Machine-learning estimates, not calculations

With surrogate r2SCAN+rVV10, we obtain for cubic ZrB12(111) grown on W(110) [Im-3m] a work of separation (WoS) of 6.42 J m⁻².
With surrogate r2SCAN+rVV10, we obtain for cubic Ti3AlC(100) grown on orthorhombic TaB(001) a work of separation (WoS) of 4.4 J m⁻².
Calculations on monoclinic Ni3Sn4(20-1) grown on trigonal HfTe2(0001) with surrogate r2SCAN+rVV10 yield a work of separation (WoS) of 0.62 J m⁻².
Calculations on the Pd(001)/MoO2(010) (tugarinovite type) interface with surrogate r2SCAN+rVV10 (remark: this method has passed no lab check, and failed one on pairs that react) yield an interfacial cleavage energy of 1.55 J m⁻².
With surrogate r2SCAN+rVV10, we obtain for P4/mcc NbTe4(100) on Pm-3m NbO(100) a work of separation (WoS) of 2.15 J m⁻².
With surrogate r2SCAN+rVV10, we obtain for hexagonal Ti5Si3(10-11) grown on orthorhombic Pd3B(001) a work of separation (WoS) of 3.82 J m⁻².
With surrogate r2SCAN+rVV10, we obtain for orthorhombic CsO(010) grown on trigonal CaO2H2(0001) a work of separation (WoS) of 0.35 J m⁻².
With surrogate r2SCAN+rVV10, we obtain for hexagonal Os(0001) grown on cubic CsPbF3(110) (remark: this method failed a lab check: work of separation) a work of separation (WoS) of 0.92 J m⁻².